The following values are all machine-learning estimates of the named functional's results, rather than calculations or measurements. Some random noise has been added.

For the pair binding energy (neutral charge states, negative if unbound) of a vacant lattice site next to Nb on a host lattice site in germanium, ML-HSE06 yields about 2.5 eV.
Modelling the amorphous HfO1.22N0.52/SiGe(001) heterointerface hosting an extra Zn atom between lattice sites (remark: an idealized interface; a learned potential made the glass) with ML-r2SCAN, one finds that the interfacial segregation energy (energy at the preferred interface site, taking the semiconductor interior as zero) is about -1.3 eV.
Within the ML-HSE06 approximation, the defect-pair binding energy for a single vanadium atom replacing C immediately neighbouring B at an interstitial site in C (remark: all defects neutral) takes the value about 3.0 eV.
With ML-r2SCAN+rVV10, the relaxed separation energy per unit area for ThO2(111) (fluorite structure) coated with Rh(111), with a sheet density of 5.5e14 H atoms per cm² at the boundary (remark: this method failed a lab check: a work of adhesion's change between two substrates) is about 1.08 J/m2.
The ML-r2SCAN functional places the relaxed separation work (lower of the values for leaving the impurity on the film or on the substrate) for the CoAl(110)/γ-LiAlO2-type LiAlO2(100) junction incorporating 1.0e15 B atoms per square centimetre (remark: not checked against measurements) at 0.4 J/m².
If you need the incremental interstitial binding energy for the Cr interstitial added to the Mg4V cluster in germanium (remark: all defects neutral), ML-HSE06 gives about 2.3 eV.
Within the ML-HSE06 approximation, the defect binding energy (pair and separate parts all uncharged, positive means bound) for BN (F-43m) with the F-on-N substitution sitting right next to one C atom in an interstitial position takes the value 2.5 eV.
At the ML-HSE06 level, the binding energy for the Co interstitial immediately neighbouring substitutional Te on the C site in SiC (F-43m) (remark: all defects neutral) is 0.31 eV.
The relaxed work of adhesion for In(101) on ZrC(001) (rock salt structure) with 1.2e15 atoms/cm² of O where the two meet (remark: not checked against measurements), according to ML-r2SCAN, is 1.07 J/m².
